Approximate values from a learned model for known or invented materials (not first-principles results)

[ML-r2SCAN] In2Co25Si15 (#2): shear modulus = 97 GPa
[ML-r2SCAN] amorphous Na61Hf33Ge6 oxide (remark: a learned potential made the glass): static relative permittivity = 11.5
[ML-HSE06] Sr2ZrO4 (#55): ion-clamped dielectric constant = 3.60
[ML-r2SCAN] Hf2Fe6C (#139): shear modulus = 75 GPa